ML-DFT-r2SCAN predicts that orthorhombic RbS2Tm in Pnma, orthorhombic has a refractive index n of 2.11.
ML-r2SCAN and HSE06 gives rhombohedral gadolinium orthogallate in R-3c, rhombohedral a refractive index n of 2.06.
ML-DFT-r2SCAN gives triclinic Ce2In3Li16S21Y3 in P-1, triclinic a refractive index n of 2.32.
ML-DFT-HSE06 predicts that cubic Al3GaP4 in P-43m, cubic has a refractive index n of 2.77.
ML-DFT-HSE06 gives cubic elemental nitrogen in Fd-3m, cubic a refractive index n of 1.527.
ML-DFT-r2SCAN predicts that tetragonal FeHf2RuSb2 in I-42d, tetragonal has a refractive index n of 4.32.
ML-DFT-HSE06 predicts that rhombohedral B2O6SrZr in R-3, rhombohedral has a refractive index n of 1.75.
ML-DFT-r2SCAN predicts that GaMg2InO6 in R3 has a refractive index n of 2.01.
ML-DFT-HSE06 gives monoclinic CN5O2Sb in P21/c, monoclinic a refractive index n of 1.95.
ML-DFT-HSE06 predicts that orthorhombic BiIn2K3O24W6 in Cmm2, orthorhombic has a refractive index n of 1.98.
ML-DFT-HSE06 gives La7LuMn7In8S23 in R-3c a refractive index n of 2.69.
ML-DFT-r2SCAN gives tetragonal Ba2K3Nb3Nd6O20 in P4mm, tetragonal a refractive index n of 1.97.
ML-DFT-HSE06 gives orthorhombic CuGaSeSrTe2 in Cmcm, orthorhombic a refractive index n of 3.03.
ML-DFT-HSE06 gives monoclinic AgBaP3Sn2 in P21/m, monoclinic a refractive index n of 3.25.
ML-DFT-r2SCAN gives monoclinic bismuth orthoniobate in P21, monoclinic a refractive index n of 2.38.
ML-PBE0, of the electrons alone, at long wavelengths predicts that rhombohedral F31Na7Zr6 in R-3, rhombohedral has a refractive index n of 1.484.
ML-DFT-HSE06 predicts that tetragonal Cl3LuO7Pr2Zr2 in P4/nmm, tetragonal has a refractive index n of 1.96.
ML-HSEsol, of the electrons alone, at long wavelengths predicts that monoclinic BaCeHfS6Sc in Pc, monoclinic has a refractive index n of 2.46.
ML-DFT-HSE06 gives monoclinic Ag2O4Y in C2/c, monoclinic a refractive index n of 2.60.
ML-r2SCAN and HSE06 gives ThPO4 in C222 a refractive index n of 1.82.
ML-r2SCAN0, of the electrons alone, at long wavelengths gives orthorhombic O5Rb3Re in P212121, orthorhombic a refractive index n of 1.602.
ML-DFT-HSE06 gives orthorhombic Er2O5Zn2 in Pnma, orthorhombic a refractive index n of 1.92.
ML-r2SCAN and r2SCAN+rVV10 gives tetragonal Hg2Se4Sn in I-4, tetragonal a refractive index n of 3.11.
ML-DFT-HSE06 predicts that orthorhombic Mo2NaO8Pr in Pccm, orthorhombic has a refractive index n of 1.83.
ML-DFT-HSE06 gives monoclinic Mg2Mn3O8 in P2/c, monoclinic a refractive index n of 2.24.
ML-DFT-HSE06 predicts that CdMg2O3 in Cc has a refractive index n of 1.80.
ML-DFT-HSE06 predicts that tetragonal holmium digermanate has a refractive index n of 1.83.
ML-DFT-HSE06 gives triclinic F6NiRb in P-1, triclinic a refractive index n of 1.622.
ML-DFT-r2SCAN gives triclinic Ga7InO12 in P-1, triclinic a refractive index n of 1.94.
ML-HSE06, of the electrons alone, at long wavelengths gives Nb2Te4O13 in C222 a refractive index n of 2.08.
ML-DFT-r2SCAN predicts that tetragonal CsLaNaO5Ta in P4/nmm, tetragonal has a refractive index n of 1.84.
ML-HSEsol, of the electrons alone, at long wavelengths predicts that trigonal Au2MgSe5Y2 in P3m1, trigonal has a refractive index n of 2.58.